Surrogate-model predictions

1. tetragonal Nb5Te4(110)/bcc K(100) interface: surrogate r2SCAN+rVV10 work per unit area to separate the interface into two free surfaces 0.54 J/m²
2. tetragonal TiAlN2(001) [rock salt (100)]/tetragonal AgLaOS(102) interface: surrogate r2SCAN+rVV10 (remark: this method failed a lab check: work of separation) work per unit area to separate the interface into two free surfaces 1.56 J/m²
3. hexagonal CrSb(10-10)/cubic Mg2Sn(111) interface: surrogate r2SCAN+rVV10 (remark: this method failed a lab check: work of separation) work per unit area to separate the interface into two free surfaces 0.76 J/m²
4. P63/mmc Co(0001) on R-3m RbLuS2(10-11): surrogate r2SCAN+rVV10 (remark: this method failed a lab check: work of separation) work per unit area to separate the interface into two free surfaces 0.95 J/m²
5. cubic InP(110)/rhombohedral B6P(10-11) interface: surrogate r2SCAN+rVV10 work per unit area to separate the interface into two free surfaces 2.28 J/m²
6. Pm-3m NbRh3(100) on P-4m2 AlInP2(001) [zincblende (100)]: surrogate r2SCAN+rVV10 (remark: this method failed a lab check: work of separation) work per unit area to separate the interface into two free surfaces 3.07 J/m²
7. 1:2 ordered perovskite Ba3MgNb2O9(11-20)/monoclinic TiS3(001) interface: surrogate r2SCAN+rVV10 work per unit area to separate the interface into two free surfaces 0.4 J/m²
8. R-3m ScAlCO(01-12) on Pnma Ca2GeO4(100): surrogate r2SCAN+rVV10 work per unit area to separate the interface into two free surfaces 1.06 J/m²
9. fcc Pt(100)/AuCu3-type TmIn3(100) interface: surrogate r2SCAN+rVV10 work per unit area to separate the interface into two free surfaces 4.37 J/m²
10. hexagonal ZrB2(11-20)/tetragonal NbP(001) interface: surrogate r2SCAN+rVV10 work per unit area to separate the interface into two free surfaces 4.13 J/m²
11. tetragonal PbTiO3(210)/cubic AlAs(110) interface: surrogate r2SCAN+rVV10 work per unit area to separate the interface into two free surfaces 1.23 J/m²
12. trigonal SiTe2(01-11)/hexagonal Cd(0001) interface: surrogate r2SCAN+rVV10 work per unit area to separate the interface into two free surfaces 0.48 J/m²
13. rutile-type ZnF2(110)/Ni(111) interface: surrogate r2SCAN+rVV10 (remark: this method failed a lab check: a work of adhesion's change between two substrates) reversible work per unit area to separate the interface into two free surfaces 0.83 J/m²
14. cubic Si(110)/cubic Ag2O(110) interface: surrogate r2SCAN+rVV10 work per unit area to separate the interface into two free surfaces 3.71 J/m²
15. Pnma PtSi(100) on P63/mmc Tm(0001): surrogate r2SCAN+rVV10 work per unit area to separate the interface into two free surfaces 4.27 J/m²
16. Fm-3m Pb(100) on Fd-3m Ge(110): surrogate r2SCAN+rVV10 (remark: this method failed a lab check: work of separation) work per unit area to separate the interface into two free surfaces 1.18 J/m²
17. tetragonal YSi2(001)/orthorhombic Bi2TeO6(110) interface: surrogate r2SCAN+rVV10 (remark: this method failed a lab check: work of separation) work per unit area to separate the interface into two free surfaces 2.66 J/m²
18. Cmcm CaSO4(100) on P-3m1 La2O2S(0001): surrogate r2SCAN+rVV10 work per unit area to separate the interface into two free surfaces 0.58 J/m²
19. molybdenum disilicide-type MoSi2(101)/Na(110) interface: surrogate r2SCAN+rVV10 (remark: this method has passed no lab check, and failed one on pairs that react) reversible work per unit area to separate the interface into two free surfaces 1.5 J/m²
20. L12 Ni3Si(110)/tetragonal Ba2OTe(001) interface: surrogate r2SCAN+rVV10 (remark: this method failed a lab check: work of separation) work per unit area to separate the interface into two free surfaces 1.63 J/m²
21. Cmcm ZrSi(010) on C2/m Ni3Sn4(001): surrogate r2SCAN+rVV10 work per unit area to separate the interface into two free surfaces 2.25 J/m²
22. rhombohedral Y2C(10-14)/cubic DyH2(110) interface: surrogate r2SCAN+rVV10 work per unit area to separate the interface into two free surfaces 1.59 J/m²
23. monoclinic Hf2Te(100)/cubic Fe(110) interface: surrogate r2SCAN+rVV10 work per unit area to separate the interface into two free surfaces 2.76 J/m²
24. pyrochlore Ca2Ta2O7(100)/cubic Rb2TeCl6(100) interface: surrogate r2SCAN+rVV10 work per unit area to separate the interface into two free surfaces 0.75 J/m²
25. C15 NdPt2(111)/L12 NbRh3(100) interface: surrogate r2SCAN+rVV10 work per unit area to separate the interface into two free surfaces 3.99 J/m²
26. cubic LaPd3(111)/hexagonal WSe2(0001) interface: surrogate r2SCAN+rVV10 (remark: this method failed a lab check: work of separation) work per unit area to separate the interface into two free surfaces 0.91 J/m²
27. Pm-3m LuPd(110) on R-3m SrCN2(11-20): surrogate r2SCAN+rVV10 (remark: this method failed a lab check: work of separation) work per unit area to separate the interface into two free surfaces 1.16 J/m²
28. fcc Co(111)/rhombohedral NiS(11-20) interface: surrogate r2SCAN+rVV10 work per unit area to separate the interface into two free surfaces 2.87 J/m²
29. zircon-type TbVO4(100)/trirutile Bi2MgO6(110) interface: surrogate r2SCAN+rVV10 work per unit area to separate the interface into two free surfaces 1.16 J/m²
30. TiO2(101) (rutile type)/Na(110) interface: surrogate r2SCAN+rVV10 (remark: this method failed a lab check: a work of adhesion's change between two substrates) reversible work per unit area to separate the interface into two free surfaces 1.2 J/m²
31. Fm-3m Pt(111) on Pm-3m Ti3AlN(111): surrogate r2SCAN+rVV10 work per unit area to separate the interface into two free surfaces 5.88 J/m²
32. Pm-3m TbHg(110) on C2/m Nb6C5(11-1): surrogate r2SCAN+rVV10 work per unit area to separate the interface into two free surfaces 2.88 J/m²